Surrogate-model predictions

Formula	Symmetry	Case	Functional	Remark	Result
monoclinic hafnium(IV) oxide	-	C-Ta pair (C_i–Ta_Hf)	ML-estimated HSE	shallow levels aren't counted	(-1/-2) CTL above the VBM 4.91 eV
Si2N2O	Cmc21	Al on Si's site next to Na on Si's site	ML-estimated HSE	shallow levels aren't counted	(+1/0) CTL above the VBM 0.64 eV
quartz (silicon(IV) oxide)	P3221, trigonal	Cu-Nb pair (Cu_i–Nb_Si)	ML-predicted HSE	shallow levels aren't counted	(-1/-2) CTL above the VBM 7.24 eV
gallium mononitride	-	Mn-Ge pair (MnGa–GeGa)	estimated HSE	shallow levels aren't counted	(+2/+1) CTL above the VBM 0.41 eV
monoclinic zirconium(IV) oxide	-	Ni-C pair (Ni_i–C_i)	ML-HSE	shallow levels aren't counted	(0/-1) CTL above the VBM 3.54 eV
4H-carborundum	P63mc, hexagonal	Sc-Hf pair (ScSi–HfC)	estimated HSE	shallow levels aren't counted	(+3/+2) CTL above the VBM 0.23 eV
α-aluminum(III) oxide	R-3c, rhombohedral	vacancy-P pair (VAl–PAl)	ML-predicted HSE	shallow levels aren't counted	(+1/0) CTL above the VBM 1.11 eV
elemental silicon	-	defect pair of an interstitial vanadium atom and Sn at a substitutional site	ML-predicted HSE	shallow levels aren't counted	(+1/0) CTL above the VBM 1.02 eV
2H-MoS2	P63/mmc	Al on Mo's site next to Mo on S's site	surrogate HSE	shallow levels aren't counted	(0/-1) CTL above the VBM 0.27 eV
rutile TiO2	P42/mnm	interstitial Cl next to interstitial H	surrogate HSE	shallow levels aren't counted	(+1/0) CTL above the VBM 2.7 eV
zinc-blende GaP	F-43m	K on Ga's site next to Ti on Ga's site	ML-estimated HSE	shallow levels aren't counted	(+1/0) CTL above the VBM 0.36 eV
rutile GeO2	P42/mnm	P on O's site next to interstitial Na	estimated HSE	shallow levels aren't counted	(+2/+1) CTL above the VBM 1.23 eV